A machine-learned model estimated all of the following values to approximate the stated functional; they are not calculations or measurements. Some random noise has been added.

The ML-HSE06 binding energy (cost of moving the two defects far apart, all species neutral) for Na substituting for Ti with Be substituting for Ti as its nearest neighbour in TiO2 (P42/mnm) is -1.6 eV.
Note on Ge occupying one Sr site and an interstitial Mo atom in adjacent positions in the SrTiO3 (I4/mcm) lattice: association energy (energy released on pairing, with all species neutral) with ML-HSE06 is 3.4 eV.
At the ML-HSE06 level, the pair binding energy (neutral charge states, negative if unbound) for a defect pair in zinc-blende InP with an interstitial Ru atom next to the Hf interstitial is 2.0 eV.
Our ML-HSE06 estimate of the pairwise binding energy for Re substituting for W adjacent to the Cu adatom in monolayer WS2 (remark: all defects neutral) is about 1.82 eV.
In ML-HSE06, the defect binding energy (pair and separate parts all uncharged, positive means bound) associated with θ-Al2O3 with the F interstitial sitting right next to one vanadium atom in place of a host Al atom is 5.6 eV.
With exchange and correlation described by ML-HSE06, the defect-pair binding energy (all species neutral, positive for attraction) for one Br atom in place of a host O atom with the S interstitial as its nearest neighbour in θ-Al2O3 is 2.43 eV.
For reference, the ML-HSE06 defect binding energy (pair and separate parts all uncharged, positive means bound) for the Cu_i defect and a single Ru interstitial in adjacent positions in the zinc-blende ZnS lattice is 0.8 eV.
Based on ML-HSE06, the pair stabilization energy (energy saved by combining two neutral defects into a neutral complex) for Hf0.5Zr0.5O2 in hafnia's polar orthorhombic form, with Hf and Zr in alternate (001) planes containing substitutional Re on the Hf site and the Zr monovacancy as nearest neighbours is estimated at about 2.4 eV.
